Zn4O2NF (Pc)
functional: ML-r²SCAN with spin–orbit coupling
r2SCAN gap with the coupling: 1.17 eV

AlIn48Ga3Bi12 (Cmcm)
functional: ML-r2SCAN
net moment: 0.000 μB per atom

Sc9Ta12In3B16 (Pnc2)
functional: ML-r2SCAN
net moment: 0.000 μB per atom

P63/mmc Ti2InN(0001) on R-3c Ga2O3(0001)
functional: ML-r²SCAN+rVV10 with HSE06 band edges
remark: this method failed a lab check
hole barrier: 4.37 eV

LiCu11Ag4B12Te24O12 (I-4)
functional: ML-r2SCAN
largest atomic moment: 0.152 μB

RbTaO2 (P6_3/mmc), calculated at 300 K
functional: ML-r2SCAN
frequency below which heat is carried (50%): 121 cm-1

BaLa9Cr5Sc5O30 (P1)
functional: ML-r²SCAN+U
hole density of states mass: 7.7 m_e

SbMgO3 (R3), calculated at 300 K
functional: ML-r2SCAN
lattice thermal diffusivity: 1.70 mm²/s

SrZr8Sc3Ga2Cu2 (P-3m1)
functional: ML-r2SCAN
mean sound speed: 2.80 km/s

Ca3URh3I3O21 (P4_32_12)
functional: ML-r2SCAN
transverse sound speed: 2.93 km/s

LiAg2GdCl6 (R-3)
functional: ML-r²SCAN+rVV10 shifted to the HSE06 gap
efficiency of an ideal solar cell 0.5 μm thick by direct absorption: 0.0 %

BaCa2(NbO4)2 (Pna21)
functional: ML-r²SCAN shifted to the HSE06 gap
direct absorption at 589 nm: 0.0 per μm

In2SnS4 (Fd-3m)
functional: ML-r²SCAN with spin–orbit coupling
conduction spin splitting: 0.0 meV

CdSiAsP (I2_12_12_1), chromium replacing cadmium
functional: ML-HSE06
remark: further charges may be stable
transition level below conduction band (+1/0): 1.64 eV

Y3Ag3Mo (Pcca)
functional: ML-r2SCAN
resistivity times mean free path: 22.3 ×10⁻¹⁶ Ω m²

RhMnCuSb (F-43m)
functional: ML-r2SCAN
reflectance (450 nm): 45.5 %